Predictions of a model fitted to DFT for possibly hypothetical materials (not simulated directly)

With ML-r²SCAN+rVV10, we obtain for Nb(BO3)(TeO3) (space group P3) an effective mass of holes of 1.8 m0.
Calculations on Re2O4Br5 (space group P1) with ML-r²SCAN+rVV10 yield an effective mass of holes of 12 m0.
Calculations on CsRbGeO2S (space group C2/m) with ML-r²SCAN+rVV10 yield an effective mass of holes of 5 m0.
Calculations on O8H10Br2 (space group C2/c) with ML-r²SCAN+rVV10 yield an effective mass of holes of 6 m0.